## Ni₆Rh₅Pt in Immm
ML-r2SCAN meta-GGA results
unscreened plasma frequency: 5.5 eV

## Y₅RhCa₂ in Pbam
ML-r2SCAN meta-GGA results
unscreened plasma frequency: 1.7 eV

## V₈Mo₃ in C2/m
ML-r2SCAN meta-GGA results
unscreened plasma frequency: 5.3 eV

## Y₈LiGa₂ in C2/m
ML-r2SCAN meta-GGA results
unscreened plasma frequency: 1.6 eV

## AlZn2Ga4 in P1
ML-r2SCAN meta-GGA results
unscreened plasma frequency: 6.2 eV

## Sm4TiCd in F-43m
ML-r²SCAN, from the Fermi surface results
average unscreened plasma frequency: 1.4 eV

## Nb₇Al₃NiIr₂ in P-62m
ML-r2SCAN meta-GGA results
unscreened plasma frequency: 3.0 eV

## SrCaMgGa in F-43m
ML-r2SCAN meta-GGA results
unscreened plasma frequency: 4.6 eV

## Nb₃WMo₈ in Immm
ML-r2SCAN meta-GGA results
unscreened plasma frequency: 7.0 eV

## La₈As₃Se₄S in P1
ML-r²SCAN+rVV10 results
unscreened plasma frequency: 3.6 eV

## Sr₇Li₁₄Ga₇SnGe₈ in P4/nmm
ML-r2SCAN meta-GGA results
unscreened plasma frequency: 3.0 eV

## La₇As₃N₂ in Cmmm
ML-r2SCAN meta-GGA results
unscreened plasma frequency: 2.9 eV

## Ag₆ZnAl₃ in P2₁/m
ML-r2SCAN meta-GGA results
unscreened plasma frequency: 6.4 eV

## TiRu₄Ga in Cmmm
ML-r2SCAN meta-GGA results
unscreened plasma frequency: 4.0 eV

## Bi₃Ag₈ in C2/m
ML-r2SCAN meta-GGA results
unscreened plasma frequency: 4.5 eV

## Ni4PdIn12 in Fmm2
ML-r2SCAN meta-GGA results
r2SCAN plasma frequency: 4.9 eV

## Ta3W3Mo2 in Immm
ML-r2SCAN meta-GGA results
unscreened plasma frequency: 6.7 eV

## Sc₃Mg₄Mn₄ in Immm
ML-r2SCAN meta-GGA results
unscreened plasma frequency: 2.4 eV

## Gd2Zr10Co7B11 in P-6m2
ML-r2SCAN meta-GGA results
unscreened plasma frequency: 2.1 eV

## Y₂NiRuGa in Imm2
ML-r2SCAN meta-GGA results
unscreened plasma frequency: 3.6 eV

## Mn2FeRh3 in P4/mmm
ML-r2SCAN meta-GGA results
unscreened plasma frequency: 4.4 eV

## La₃FeSn in R3
ML-r2SCAN meta-GGA results
unscreened plasma frequency: 1.6 eV

## CaIrGa₃ in I4mm
ML-r2SCAN meta-GGA results
unscreened plasma frequency: 5.4 eV

## CuIn3Si2 in P-3m1
ML-r2SCAN meta-GGA results
unscreened plasma frequency: 6.7 eV